Surrogate-model predictions

{"compound": "I4/mmm WSi2(001) on Pna21 BeSiN2(100)", "method": "ML-estimated r2SCAN+rVV10", "remark": "this method failed a lab check: work of separation", "work of separation W_sep [J m⁻²]": 2.42}
{"compound": "Hf2Ge(211) (I4/mcm)/PrOCl(001) (P4/nmm) stack", "method": "ML-estimated r2SCAN+rVV10", "remark": "this method failed a lab check: work of separation", "work of separation W_sep [J m⁻²]": 0.63}
{"compound": "AlGaAs2(100) (P-4m2) [zincblende (110)]/Rb2O(111) (Fm-3m) stack", "method": "ML-estimated r2SCAN+rVV10", "work of separation W_sep [J m⁻²]": 0.41}
{"compound": "Fm-3m NaBr(100) on P42/mnm SnO2(100)", "method": "ML-estimated r2SCAN+rVV10", "work of separation W_sep [J m⁻²]": 0.29}
{"compound": "PtS(112) (P42/mmc)/RuAl2(101) (Fddd) stack", "method": "ML-estimated r2SCAN+rVV10", "work of separation W_sep [J m⁻²]": 2.67}
{"compound": "ZrW2(110) (Fd-3m)/GaSb(110) (F-43m) stack", "method": "ML-estimated r2SCAN+rVV10", "remark": "this method failed a lab check: work of separation", "work of separation W_sep [J m⁻²]": 2.93}
{"compound": "GeO2(101) (P42/mnm)/PbSe(111) (Fm-3m) stack", "method": "ML-estimated r2SCAN+rVV10", "work of separation W_sep [J m⁻²]": 0.45}
{"compound": "NbP(101) (I41md)/Sc3InN(111) (Pm-3m) stack", "method": "ML-estimated r2SCAN+rVV10", "work of separation W_sep [J m⁻²]": 3.41}